Estimated by a model fitted to DFT

- HfO4Zr (space group Pc), V_Zr–Ge_Zr complex, ordered alloy phase: ML-predicted HSE06 Eb (Ge_Zr′′ + V_Zr′′′′ → (Ge_Zr-V_Zr)′′′′′′, isolated defects minus complex) -0.65 eV
- cubic GaSb, Co_i–Ga_Sb complex: ML-HSE06 Eb (Ga_Sb′′ + Co_i• → (Ga_Sb-Co_i)′, isolated defects minus complex) 0.77 eV
- OSn (space group P4/nmm), diffusion of interstitial iron, tetragonal, net charge 0: ML-estimated r²SCAN migration barrier 0.65 eV
- h-BN, Si_B–Lu_B complex: ML-predicted HSE06 Eb (neutral pair from neutral constituents, isolated defects minus complex) 0.71 eV
- monoclinic HfO2, Co_i–As_O complex: ML-estimated HSE06 (remark: shallow levels aren't counted) (3+/4+) charge transition level above the VBM 1.69 eV
- wurtzite OZn, V_Zn–Nb_Zn complex: surrogate HSE06 (remark: shallow levels aren't counted) (0/+) charge transition level above the VBM 2.44 eV
- GaInO4Zn (space group P2/m), O_i–P_O complex, ordered alloy phase: surrogate HSE06 Eb (neutral pair from neutral constituents, isolated defects minus complex) 1.12 eV
- wurtzite AlN (space group P63mc), As on N's site next to interstitial N: ML-HSE06 Eb (neutral pair from neutral constituents, isolated defects minus complex) 0.61 eV
- LiO3Ta (space group R3c), diffusion of interstitial indium, rhombohedral, singly positive: estimated HSE06 migration barrier 1.18 eV
- zinc-blende GaAs (space group F-43m), C on As's site next to Nb on Ga's site: ML-estimated HSE06 Eb (C_As′ + Nb_Ga× → (C_As-Nb_Ga)′, isolated defects minus complex) 0.08 eV
- rutile O2Sn (space group P4_2/mnm), Mo_Sn–Ca_Sn complex: estimated HSE06 (remark: shallow levels aren't counted) (+/2+) charge transition level below the CBM 2.77 eV
- molybdenite (MoS2) (space group P6_3/mmc), La_Mo–C_Mo complex: ML-predicted HSE06 Eb (C_Mo× + La_Mo′ → (C_Mo-La_Mo)′, isolated defects minus complex) 1.28 eV
- β-Ga2O3 (space group C2/m), Ag on Ga's site next to Si on Ga's site: ML-estimated HSE06 Eb (neutral pair from neutral constituents, isolated defects minus complex) 3.35 eV
- cubic AsB, Si_As–F_As complex: ML-estimated HSE06 Eb (F_As• + Si_As′ → (F_As-Si_As)×, isolated defects minus complex) 0.69 eV
- CuAu-I ordered InGaAs2 (space group P-4m2), Si on Ga's site next to interstitial Na, an ordered alloy: surrogate HSE06 Eb (neutral pair from neutral constituents, isolated defects minus complex) -0.37 eV
- O2Ti (space group P4_2/mnm), migration of the Ta_Ti–V_Ti pair, rutile, triply negative: ML-predicted r²SCAN migration barrier 2.41 eV
- GaN (space group P6_3mc), diffusion of interstitial tungsten, wurtzite, net charge 0: ML-HSE06 migration barrier 1.82 eV
- diamond-cubic Ge (space group Fd-3m), Co_i–Si_Ge complex: estimated HSE06 Eb (neutral pair from neutral constituents, isolated defects minus complex) 0.04 eV
- 2H-WS2 (space group P63/mmc), Ti on W's site next to a vacancy of S: estimated HSE06 Eb (Ti_W× + V_S× → (Ti_W-V_S)×, isolated defects minus complex) 0.36 eV
- c-Si, Ni_i–Cu_i complex: ML-HSE06 Eb (neutral pair from neutral constituents, isolated defects minus complex) 0.18 eV
- 2H-Se2W, Sc_W–Al_W complex: estimated HSE06 Eb (Al_W′′ + Sc_W′ → (Al_W-Sc_W)′′′, isolated defects minus complex) -0.34 eV
- O2Zr (space group P2_1/c), diffusion of interstitial boron, monoclinic, singly negative: ML-r²SCAN migration barrier 1.67 eV
- A-type La2O3, H_i–W_La complex: ML-HSE06 Eb (neutral pair from neutral constituents, isolated defects minus complex) 3.27 eV
- rhombohedral AlLaO3, C_i–Li_La complex: estimated HSE06 (remark: shallow levels aren't counted) (-/0) charge transition level above the VBM 2.89 eV
- zinc-blende SeZn (space group F-43m), Sr_Zn–In_Zn complex: estimated HSE06 Eb (neutral pair from neutral constituents, isolated defects minus complex) 0.02 eV
- 4H-SiC (space group P63mc), Ga on C's site next to Ge on Si's site: ML-predicted HSE06 Eb (Ga_C•• + Ge_Si× → (Ga_C-Ge_Si)••, isolated defects minus complex) 0.12 eV
- cubic Sc2O3 (space group Ia-3), Be on Sc's site next to interstitial Ni: ML-predicted HSE06 (remark: shallow levels aren't counted) (-/0) charge transition level above the VBM 3.82 eV
- CaF2 (space group Fm-3m), As on Ca's site next to interstitial C: ML-HSE06 Eb (n-type limit, EF = Ec, isolated defects minus complex) 0.81 eV
- In2O3 (space group Ia-3), diffusion of interstitial nitrogen, bixbyite, singly positive: ML-predicted r²SCAN migration barrier 1.55 eV
- C-type O3Y2, H_i–Sc_Y complex: ML-HSE06 Eb (Sc_Y• + H_i• → (Sc_Y-H_i)••, isolated defects minus complex) -0.02 eV
- C (space group Fd-3m), migration of the Ru_C–V_C pair, diamond-cubic, singly positive: ML-predicted HSE06 migration barrier 7.27 eV
- alpha-Al2O3 (space group R-3c), Li_i–Zr_Al complex: ML-HSE06 (remark: shallow levels aren't counted) (+/2+) charge transition level above the VBM 5.53 eV